Formula; Symmetry; Functional; Elastic stiffness constant C12 [GPa]
orthorhombic Sr3Nb3Fe5WO21; Cmc21; ML-r²SCAN+U; 89
VCrRu; Amm2; ML-r2SCAN; 108
tetragonal NiCoIr2O6; I41/amd; ML-r²SCAN+U; 147
orthorhombic TaRhSe4; Pmn21; ML-r²SCAN+rVV10; 37
orthorhombic Th4InBiSe9; Amm2; ML-r²SCAN+rVV10; 39
cubic Y3ZrIr2; Fd-3m; ML-r2SCAN; 77
rhombohedral KHoS2; R-3m; ML-r²SCAN+rVV10; 27
NiPd2Mg6; Imma; ML-r2SCAN; 57
hexagonal Al6SiSb2; P-62m; ML-r2SCAN; 56
Cu2In3Si; Pmm2; ML-r2SCAN; 49
TiV5(SO4)6; P1; ML-r²SCAN+U; 60
Ca3Rh2As4; C2/m; ML-r2SCAN; 49